## Ca<sub>3</sub>Zr<sub>10</sub>Al<sub>5</sub>Pt<sub>6</sub> (R3m, no. 160)
ML-DFT (r2SCAN) results
ħω_p (max): 1.7 eV

## CoRhP2 (P-3m1)
ML-DFT (r2SCAN) results
ħω_p (max): 4.7 eV